Predictions of a model fitted to DFT for materials that may not exist (not first-principles results).

Within ML-r2SCAN+rVV10, TiH2ON4 in P41212 is found to have a bulk modulus of 41.5 GPa.
Within ML-DFT (r2SCAN), SrMg3Cu in Cm, no. 8 is found to have a bulk modulus of 34.2 GPa.
Within ML-DFT (r2SCAN), Y2V4Ge2Os2Rh3 in Fm-3m, no. 225 is found to have a bulk modulus of 185 GPa.
Within ML-r2SCAN+rVV10, C5H4BrClCuBi in P2_1/c, no. 14 is found to have a bulk modulus of 17.2 GPa.
FeCo5Ge2Ir15C6 in P-4, no. 81 was studied in ML-DFT (r2SCAN), where its bulk modulus equals 288 GPa.
Within ML-DFT (r2SCAN), Hf2Ni2Sb2InAl in P-4m2 is found to have a bulk modulus of 119 GPa.
Al2Nb4O13 in C2/m, no. 12 was studied in ML-DFT (r2SCAN), where its bulk modulus equals 185 GPa.
Zr4SnZn in I422, no. 97 was studied in ML-DFT (r2SCAN), where its bulk modulus equals 108 GPa.
Within ML-DFT (r2SCAN), PrAuIn in P-62m is found to have a bulk modulus of 82 GPa.
Within ML-DFT (r2SCAN), Ti6OS2 in C2/m, no. 12 is found to have a bulk modulus of 161 GPa.
Within ML-r2SCAN+rVV10, As2GeSe6 in C2/m, no. 12 is found to have a bulk modulus of 35.6 GPa.
Sr3MgPtO6 in P-1, no. 2 was studied in ML-DFT (r2SCAN), where its bulk modulus equals 113 GPa.
Within ML-DFT (r2SCAN), Sr8Mg14Al3Si7Ge8 in I4mm, no. 107 is found to have a bulk modulus of 54 GPa.
Ba2ZrSc3BiO10 in P-1, no. 2 was studied in ML-DFT (r2SCAN), where its bulk modulus equals 109 GPa.
La2PuGa3Te2S6 in Pm was studied in ML-DFT (r2SCAN), where its bulk modulus equals 51.8 GPa.
SrSn2As2 in P4/mmm, no. 123 was studied in ML-r2SCAN+rVV10, where its bulk modulus equals 48.4 GPa.